Approximate values from a learned model for known or invented materials.

Crystal  Method  Remark  Schottky barrier to the conduction band [eV]
NiSi₂ (111)–h-BN monolayer interface  ML-r2SCAN+rVV10 with HSE06 band edges  this method failed a lab check  3.20
AuAl₂ (111)–antimonene monolayer interface  ML-r2SCAN+rVV10 with HSE06 band edges  this method failed a lab check  0.73
monolayer MoSe2 on AuIn2(111)  ML-r2SCAN+rVV10 with HSE06 band edges  this method failed a lab check  0.61
monolayer BiOCl on In(101)  ML-r2SCAN+rVV10 with HSE06 band edges  this method failed a lab check  -0.31
As (0001)–WSi₂N₄ monolayer interface  ML-r2SCAN+rVV10 with HSE06 band edges  this method failed a lab check  1.50
Re (0001)–ZrSe₃ monolayer interface  ML-r2SCAN+rVV10 with HSE06 band edges  this method failed a lab check  0.15
Cr (110)–PbI₂ monolayer interface  ML-r2SCAN+rVV10 with HSE06 band edges  this method failed a lab check  1.04
monolayer MoSi2N4 on Ir(111)  ML-r2SCAN+rVV10 with HSE06 band edges  this method failed a lab check  1.22